Estimates, from a fitted model

Columns: ML-estimated volume per atom [Å³]; ML-estimated highest phonon frequency [cm⁻¹]
Si2PCl5 = 28.0 647
NaFe3As4H2O16 = 11.79 1430
orthorhombic Gd3Zn10.94As0.06 [Immm, No. 71] = 18.27 220
Cs2BeAs4Se8 = 29.5 459
LiCu0.97Cs0.03P3O9 = 11.76 1343
PrMoBrO4 [Pc] = 17.33 870
tetragonal KCrSi2O6 [I4_1/acd, No. 142] = 12.07 1058
Nb3Ni0.1005Co0.9045S6 = 17.15 422
Gd2V2GeMoO12 = 12.46 939
Al0.97Fe0.03Co = 11.73 378
BOCl = 18.66 1597
SrMo2P2O12 [P21/c] = 13.08 1234
Li5Al3Mo6I2O30 = 13.17 1022
FeGe2SmTe7 = 29.0 256
BiHSe0.91S0.09 = 21.3 1401
FeH20O14P2Se2 = 9.58 3225